Q: What does ML-r2SCAN+rVV10 give for YIr<sub>2</sub> (111) on top of Pt<sub>2</sub>Si (101) (remark: this method failed a lab check)?
A: The work of interfacial separation is 3.51 J m⁻².

Q: What does ML-r2SCAN+rVV10 give for AlB2-type YSi<sub>2</sub> (10-11) on top of Ba<sub>2</sub>SnO<sub>4</sub> (001) (remark: this method failed a lab check)?
A: The work of interfacial separation is 0.75 J m⁻².